# Values estimated by a neural network for possibly hypothetical materials (not simulated directly)

Within ML-r²SCAN, BaRe2Ag2 in I4/mmm is found to have a bulk elastic modulus of 82 GPa.